# Properties predicted by machine learning

SnPd2Y(001) slab [Pmma, orthorhombic] by ML-RPBE => DFT (RPBE) adsorption energy for C* 3.6 eV
La2Ni3 on Ge(001) by ML-r2SCAN with HSE06 band edges (remark: this method failed a lab check) => E_c − E_F at the interface 0.4 eV
InSb [F-43m, cubic], point defect Sb_{i} by ML-HSE06 (remark: further charges may be stable) => (1+/0) defect level above the top of the valence band 0.3 eV
AlV3C(210) slab [Pm-3m, cubic] by ML-r2SCAN+rVV10 => E_vac − E_F 4.2 eV
bilayer Mn2As2S5 by ML-r2SCAN+rVV10 (remark: this method failed a lab check) => work of separation W_sep 0.32 J m⁻²
Sn2In4ZnCdSb8(111) slab [P-42m, tetragonal] by ML-r2SCAN+rVV10 => E_surf 0.6 J m⁻²
Ni5La [P6/mmm, hexagonal], one lanthanum and one nickel atom with their lattice sites swapped, charge: 0 by ML-r²SCAN => site-exchange energy for two neighboring atoms 4.4 eV
BiGeAsSe [Pm, monoclinic] by ML-r2SCAN+rVV10 (remark: without LO-TO splitting) => ω_max(Γ) 213 1/cm